Estimates from a network trained on simulations for possibly hypothetical materials (not simulated directly)

Calculations on BaGeOF$_4$ in Pbcm, orthorhombic with ML-r2SCAN shifted to the HSE06 gap yield a lowest photon energy with direct absorption coefficient α$_{dir}$ ≥ 1 μm⁻¹ of 6.76 eV. With ML-r2SCAN+U+rVV10 shifted to the HSE06 gap, we obtain for Cs5AlFeP2O11 in P-1 a lowest photon energy with direct absorption coefficient α$_{dir}$ ≥ 1 μm⁻¹ of 3.58 eV. Calculations on CaTi$_2$(PO$_4$)$_3$ in C2, monoclinic with ML-r2SCAN+U shifted to the HSE06 gap yield a lowest photon energy with direct absorption coefficient α$_{dir}$ ≥ 1 μm⁻¹ of 1.70 eV. Calculations on C20H20I4CuO14 in P-1 with ML-r2SCAN+rVV10 shifted to the HSE06 gap yield a lowest photon energy with direct absorption coefficient α$_{dir}$ ≥ 1 μm⁻¹ of 3.46 eV.